Surrogate-model predictions

* Sr₂Ru₃O₁₀(101̄) on a ZrS(001) substrate: ML-estimated r2SCAN+rVV10 work of separation 2.54 J/m²